# Predictions of a model fitted to DFT for known or invented materials (not calculations)

non-crystalline P0.47Bi0.4Li0.13Ox / ML-r2SCAN+rVV10 (remark: a learned potential made the glass) / Young's modulus 50 GPa
non-crystalline tellurium germanium oxide (Ge/(Te+Ge) = 0.18) / ML-r2SCAN+rVV10 (remark: a learned potential made the glass) / Young's modulus 48 GPa
Si–C–H glass (25 at.% Si, 70 at.% C and 5 at.% H, mass density 2.137 g cm⁻³) / ML-r2SCAN+rVV10 (remark: a learned potential made the glass) / Young's modulus 162 GPa
amorphous Ge25P15Se19S41 / ML-r2SCAN+rVV10 (remark: a learned potential made the glass) / Young's modulus 18 GPa
non-crystalline indium tin oxide (In0.96Sn0.04O1.52) / ML-r2SCAN+rVV10 (remark: a learned potential made the glass) / Young's modulus 110 GPa
non-crystalline La0.55Ta0.25Ti0.2Ox / ML-r2SCAN+rVV10 (remark: a learned potential made the glass) / Young's modulus 89 GPa
non-crystalline HfNbOx (Hf:Nb = 87:13) / ML-r2SCAN+rVV10 (remark: a learned potential made the glass) / Young's modulus 142 GPa
amorphous Al44Te27Se29 / ML-r2SCAN+rVV10 (remark: a learned potential made the glass) / Young's modulus 36 GPa